Surrogate-model predictions (not calculations).

ML-r2SCAN meta-GGA run on Mg3O(OH)4 in P-3m1 finished: hole effective mass in the ab plane = 2.39 m_0
ML-r2SCAN meta-GGA run on TiFeMnZn in F-43m finished: volume = 13.5 A^3/atom
ML-r2SCAN meta-GGA run on Mn3V6AuC3 in P-31m finished: reflectivity (650 nm) = 56.8 %
ML-r2SCAN meta-GGA run on Na2CaB6O11 in C2/c finished: Debye characteristic temperature from the first moment of the phonon spectrum = 1150 K
ML-r2SCAN meta-GGA run on CaNiHf in Pnma finished: lowest unscreened intraband plasma energy over electric-field directions = 1.88 eV
ML-r2SCAN meta-GGA run on BaMgSi in Pnma, (301) surface, from the bulk band edges finished: electron affinity (EA) = 2.24 eV
ML-r2SCAN+rVV10 with HSE06 band edges run on Cr2AlC (0001) (P6_3/mmc)/SrMg2N2 (0001) (P-3m1) stack (remark: this method failed a lab check) finished: hole barrier height = 1.53 eV
ML-r2SCAN meta-GGA run on Sr2Ni3RuGa4 in Cm finished: mean sound velocity v_m = 2.63 km s⁻¹
ML-r2SCAN meta-GGA run on SmNi2Ga in P6_3/mmc finished: elastic modulus (E) = 109 GPa
ML-r2SCAN+U run on NaCuPtO4 in C2/m finished: A_U = 2.84
ML-r2SCAN meta-GGA run on Ti2Ir3In in Cmmm finished: quasi-static Q_LSPR (−ε_1/ε_2) at 633 nm = 0.00
ML-r2SCAN meta-GGA run on MnCo2Mo in P-6m2 finished: maximum magnetic moment on an individual atom = 3.18 μ_B